ML-r²SCAN gives cubic InPd2Mg3 (Fd-3m) a free-carrier plasma frequency of 4.62 eV.
ML-r²SCAN gives monoclinic Si4Ni8AsPPd8 (C2) a free-carrier plasma frequency of 3.06 eV.
ML-r²SCAN gives Ca3YAl8 (R3m) a free-carrier plasma frequency of 4.64 eV.
ML-r²SCAN predicts that orthorhombic In4Co4Ca3 (Immm) has a free-carrier plasma frequency of 2.54 eV.
ML-r²SCAN predicts that ScNi2RhCo (P4/mmm) has a free-carrier plasma frequency of 4.01 eV.
ML-r²SCAN predicts that orthorhombic V4Sc2Ge5 (Ibam) has a free-carrier plasma frequency of 1.59 eV.
ML-r²SCAN gives cubic Al3Ti3Ta (Pm-3n) a free-carrier plasma frequency of 2.23 eV.
ML-r²SCAN predicts that orthorhombic InPtLa2 (Cmcm) has a free-carrier plasma frequency of 3.07 eV.
ML-r²SCAN predicts that LuNi12Bi6 (Cmc21) has a free-carrier plasma frequency of 2.17 eV.
ML-r²SCAN gives MgGa4Ag2Pt3 (P4/mmm) a free-carrier plasma frequency of 6.14 eV.
ML-r²SCAN predicts that tetragonal Ir28Ni3V3Al (P42/mnm) has a free-carrier plasma frequency of 3.96 eV.
ML-r²SCAN predicts that tetragonal Ag4Se (I4/m) has a free-carrier plasma frequency of 3.21 eV.
ML-r²SCAN gives tetragonal GaVLa2C (P4/mmm) a free-carrier plasma frequency of 2.50 eV.
ML-r²SCAN gives cubic RhAl6ZrMgDy2Li (F-43m) a free-carrier plasma frequency of 2.30 eV.
ML-r²SCAN predicts that tetragonal Pb2LaNa (P4/mmm) has a free-carrier plasma frequency of 5.15 eV.
ML-r²SCAN gives orthorhombic RuFeMgSi2 (Amm2) a free-carrier plasma frequency of 2.37 eV.
ML-r²SCAN predicts that monoclinic SrScPd2 (P21) has a free-carrier plasma frequency of 2.93 eV.
ML-r²SCAN predicts that orthorhombic SnPtK (Pnma) has a free-carrier plasma frequency of 3.65 eV.
ML-r²SCAN gives hexagonal SnNaEu (P63mc) a free-carrier plasma frequency of 1.08 eV.
ML-r²SCAN predicts that tetragonal Rh2GaV3Se4S4 (P4bm) has a free-carrier plasma frequency of 0.72 eV.
ML-r²SCAN predicts that tetragonal Cu6Co3Hf2Y3Sr4 (P42/nnm) has a free-carrier plasma frequency of 2.37 eV.
ML-r²SCAN gives tetragonal AcSi2 (I41/amd) a free-carrier plasma frequency of 4.76 eV.
ML-r²SCAN predicts that Ca3Ge7Ru3Au15 (Immm) has a free-carrier plasma frequency of 2.90 eV.
ML-r²SCAN gives cubic SnPtPdSc (F-43m) a free-carrier plasma frequency of 5.22 eV.
ML-r²SCAN gives orthorhombic Fe2Mg4Y5 (Pbam) a free-carrier plasma frequency of 2.08 eV.
ML-r²SCAN gives orthorhombic InPd5Sr12 (Immm) a free-carrier plasma frequency of 1.83 eV.
ML-r2SCAN+rVV10 predicts that Mn2GeTaSe6 (P3m1) has a free-carrier plasma frequency of 1.70 eV.
ML-r²SCAN gives Ta4Cr3Mn (P4/mmm) a free-carrier plasma frequency of 5.19 eV.
ML-r²SCAN gives orthorhombic Zn3AgBa4 (Pmm2) a free-carrier plasma frequency of 2.77 eV.
ML-r²SCAN gives tetragonal Pd6FeZr (P4/mmm) a free-carrier plasma frequency of 3.26 eV.
ML-r²SCAN gives SrSi2 (P-3m1) a r2SCAN plasma frequency of 3.01 eV.
ML-r²SCAN predicts that Sr2Ga2Si5Pd2Pt9 (P-62m) has a free-carrier plasma frequency of 3.67 eV.